crystal, space group, case, method, remark, result
CdBeGe2P4, Pbcn, Cd-site In, "an ML model of the study of a defect (r2SCAN, against HSE06's band edges)", further charges may be stable, mid-gap defect formation energy in the most favourable chemical-potential limit 0.18 eV
C11H12O5, P1, "C-site Eu, at the allowed chemical potentials that minimize its formation energy", ML-r2SCAN with HSE06 band edges, further charges may be stable, defect formation energy at mid-gap 3.48 eV
Sc2WO6, P42/mnm, "Mg interstitial, at the allowed chemical potentials that minimize its formation energy", ML-r2SCAN with HSE06 band edges, further charges may be stable, defect formation energy at mid-gap -0.45 eV
ThPu2O6, P-3m1, interstitial Th, "an ML model of the study of a defect (r2SCAN, against HSE06's band edges)", further charges may be stable, mid-gap defect formation energy in the most favourable chemical-potential limit 3.39 eV
Ag2FeGeS4, Pmn21, "Ag antisite on the Ge site, at the allowed chemical potentials that minimize its formation energy", ML-r2SCAN with HSE06 band edges, further charges may be stable, defect formation energy at mid-gap 1.54 eV
BiAlO3, R3c, "Al-site Be, at the allowed chemical potentials that minimize its formation energy", ML-r2SCAN with HSE06 band edges, further charges may be stable, defect formation energy at mid-gap 0.99 eV
K10In2Cu2Te3Se7, C2, "In-site vacancy, at the allowed chemical potentials that minimize its formation energy", ML-r2SCAN+rVV10 with HSE06 band edges, further charges may be stable, defect formation energy at mid-gap 1.59 eV
V2O5, Pnma, O-site N, "an ML model of the study of a defect (r2SCAN+rVV10, against HSE06's band edges)", further charges may be stable, mid-gap defect formation energy in the most favourable chemical-potential limit 3.62 eV